crystal; symmetry; case; functional; remark; (1−/0) CTL above the VBM [eV]
BaO₈P₂Zn₂; P2₁/c; Li_{Zn} center; ML-hybrid DFT (HSE06); further charges may be stable; 0.88
ZnGaAsS; R3m; As on S's site; ML-r2SCAN with HSE06 band edges; further charges may be stable; 0.04
AlO₃Sb; P2₁/m; Mg_{Al} center; ML-r2SCAN+rVV10 with HSE06 band edges; further charges may be stable; 0.84
BeGeAsP; I212121; V on Ge's site; ML-r2SCAN+rVV10 with HSE06 band edges; further charges may be stable; 0.54